# Predictions of a model fitted to DFT for known or invented materials (not calculations)

Li<sub>2</sub>Ba<sub>2</sub>PaS<sub>5</sub> (space group C2/m, No. 12) by ML-DFT-r2SCAN (remark: without LO-TO splitting) -> highest Γ-point phonon frequency 404 cm^-1
Na<sub>4</sub>Li<sub>2</sub>GeSbS<sub>2</sub> (space group P1, No. 1) by ML-DFT-r2SCAN (remark: without LO-TO splitting) -> highest Γ-point phonon frequency 401 cm^-1
CaHo2S4 (space group Pnma) by ML-DFT-r2SCAN (remark: without LO-TO splitting) -> highest Γ-point phonon frequency 344 cm^-1
Ni<sub>7</sub>Pd(BO<sub>3</sub>)<sub>6</sub> (space group R-3, No. 148) by ML-DFT-r2SCAN (remark: without LO-TO splitting) -> highest Γ-point phonon frequency 1351 cm^-1
AgCu<sub>2</sub>AsS<sub>4</sub> (space group P-1, No. 2) by ML-r²SCAN+rVV10 (remark: without LO-TO splitting) -> highest Γ-point phonon frequency 368 cm^-1
PdTh<sub>2</sub>Se<sub>5</sub> (space group C2/c, No. 15) by ML-DFT-r2SCAN (remark: without LO-TO splitting) -> highest Γ-point phonon frequency 219 cm^-1
YFe(AsS<sub>4</sub>)<sub>2</sub> (space group Cmm2, No. 35) by ML-r²SCAN+U (remark: without LO-TO splitting) -> highest Γ-point phonon frequency 446 cm^-1
MgNb<sub>2</sub>O<sub>6</sub> (space group C2/m, No. 12) by ML-DFT-r2SCAN (remark: without LO-TO splitting) -> highest Γ-point phonon frequency 870 cm^-1
Na6Al8Ga4O21 (space group P-1) by ML-DFT-r2SCAN (remark: without LO-TO splitting) -> highest Γ-point phonon frequency 904 cm^-1
RbNaLi<sub>6</sub>Si<sub>8</sub>O<sub>20</sub> (space group P2/m, No. 10) by ML-DFT-HSE06 (remark: without LO-TO splitting) -> highest Γ-point phonon frequency 1214 cm^-1
Ba<sub>3</sub>Np<sub>2</sub>P<sub>2</sub>SO<sub>15</sub> (space group R3, No. 146) by ML-r²SCAN+U (remark: without LO-TO splitting) -> highest Γ-point phonon frequency 1100 cm^-1
AgH<sub>3</sub>F<sub>4</sub> (space group R-3c, No. 167) by ML-r²SCAN+U (remark: without LO-TO splitting) -> highest Γ-point phonon frequency 2732 cm^-1